Surrogate-model predictions for materials that may not exist.

1. Bi6Sb3As3N4 in Pmc21, (110) surface: ML-r²SCAN surface energy σ 0.3 J/m²
2. (GeO2)(SO2F2) in P-421m, (110) surface: ML-r²SCAN+rVV10 surface energy σ 0.4 J/m²